Predictions of a model fitted to DFT (not calculations):

an ML model of the study of adsorption in HSE06+D4 (starting from r²SCAN's structures) run on BaLa4Ga2Ge2Pd6 (space group Cm), (10-1) surface finished: ΔE_Cl* (HSE06+D4) = -2.6 eV
ML-RPBE run on RhTe6I3 (space group R-3c), (12-32) surface finished: RPBE ΔE_ads(*S) = 0.6 eV
an ML model of the study of adsorption in HSE06+D4 (starting from r²SCAN's structures) run on barium tellurate (space group Pbcn), (111) surface finished: E_ads of OH (HSE06+D4) = 1.6 eV
ML-RPBE run on Al2GeTe (space group I-42d), (110) surface finished: RPBE ΔE_ads(*H) = 0.1 eV